Output of a DFT surrogate for real and hypothetical materials.

Calculations on Ga2Zr2Ir3 (R-3m) with ML-DFT-r2SCAN yield a states at Fermi level with spin-orbit coupling of 0.32 per eV per atom.
Calculations on Ca3CoZn2 (P4/mmm) with ML-DFT-r2SCAN yield a states at Fermi level with spin-orbit coupling of 0.57 per eV per atom.
Calculations on Pd14InSb (P4/mmm) with ML-DFT-r2SCAN yield a states at Fermi level with spin-orbit coupling of 0.9 per eV per atom.
Calculations on tetragonal PtIn$_4$Mg (#141) with ML-DFT-r2SCAN yield a states at Fermi level with spin-orbit coupling of 0.36 per eV per atom.
Calculations on monoclinic In$_6$Sn$_5$ (#12) with ML-DFT-r2SCAN yield a states at Fermi level with spin-orbit coupling of 0.46 per eV per atom.
With ML-DFT-r2SCAN, we obtain for Ni2RhPd6 (C2/m) a states at Fermi level with spin-orbit coupling of 0.9 per eV per atom.
With ML-DFT-r2SCAN, we obtain for monoclinic Sn$_8$AuBi$_2$ (#12) a states at Fermi level with spin-orbit coupling of 0.45 per eV per atom.
Calculations on tetragonal Ti$_4$Ag$_2$P (#140) with ML-DFT-r2SCAN yield a states at Fermi level with spin-orbit coupling of 0.7 per eV per atom.
Calculations on FeTaS4 (Pmn21) with ML-r2SCAN+rVV10 yield a states at Fermi level with spin-orbit coupling of 0.15 per eV per atom.
With ML-DFT-r2SCAN, we obtain for trigonal PtAg$_2$Zn$_7$ (#156) a states at Fermi level with spin-orbit coupling of 0.28 per eV per atom.
With ML-r2SCAN+rVV10, we obtain for trigonal Ag$_2$SbTe$_2$ (#164) a states at Fermi level with spin-orbit coupling of 0.46 per eV per atom.
With ML-DFT-r2SCAN, we obtain for tetragonal Dy$_2$Mn$_3$Co$_5$ (#123) a states at Fermi level with spin-orbit coupling of 0.58 per eV per atom.